These calculated values have been blurred a little, so none is exact.

For reference, the approximate DFT (r2SCAN) most negative segregation energy for Tl dissolved in Ru at 450 K is -1.2 eV.
For the conduction band offset E$_c$(second layer) − E$_c$(first layer) for the GeSn (Sn fraction 0.0625)/ZnSSe (Se fraction 0.9375) heterojunction, (110) orientation, at the in-plane lattice constant of Ge (remark: this method failed a lab check: barrier for electrons), the approximate HSE06+SOC value is about 0.10 eV.
For reference, the approximate HSE06+SOC valence band offset E$_v$(first layer) − E$_v$(second layer) for the In$_{0.375}$Ga$_{0.625}$As$_{0.375}$P$_{0.625}$/AlGaAs (Al fraction 0.9375) heterojunction, (001) orientation, at the in-plane lattice constant of GaAs is about 0.54 eV.
For Cr dissolved in Ru at 450 K, approximate DFT (r2SCAN) gives the most negative segregation energy as about -0.3 eV.
For the valence band offset E$_v$(film) − E$_v$(substrate) for a film of Cu$_2$O(110) [Pn$\bar{3}$m] on PbSe(110) [Fm$\bar{3}$m], the approximate r²SCAN+rVV10 with HSE06 band edges value is -0.03 eV.
Approximate r²SCAN with HSE06 band edges p-type Schottky barrier for a Mo/AlN(10$\bar{1}$0) Schottky junction (remark: this method failed its lab check): 2.72 eV.
The complex binding energy for N$_{\mathrm{O}}^{+4}$ + Zr$_{\mathrm{La}}^{+1}$ → (N$_{\mathrm{O}}$–Zr$_{\mathrm{La}}$)$^{+5}$ (energy released on pairing) that approximate DFT (r2SCAN) assigns to a N substitutional on O complexed with a Zr substitutional on La in hexagonal lanthanum sesquioxide (remark: the host may rearrange around N_O–Zr_La(+5); N_O–Zr_La(+5) may not be converged; N_O(+4) may not be converged) is about 0.47 eV.
Next is a-ZrO$_2$ with a crystalline TaAlN$_2$ overlayer, with 4.5 O/nm² at the interface (remark: a learned potential made the glass), where approximate DFT (r2SCAN) puts the unrelaxed work of separation at 5.2 J/m2.
For In dissolved in Ir at 400 K, the approximate DFT (r2SCAN) most negative segregation energy is about -1.19 eV.
The value we adopt for the approximate DFT (r2SCAN) average segregation energy per defect of a Σ5(310) CSL boundary in W decorated with B at interstice no. 1 is -4.70 eV.
Approximate DFT (r2SCAN) site-energy difference ΔE (In$_{0.25}$Ga$_{0.75}$As interior − GaAs interior) for interfacial As-site N in the In$_{0.25}$Ga$_{0.75}$As/GaAs(001) heterostructure (1.56×10¹⁴ per cm²): about -0.21 eV.
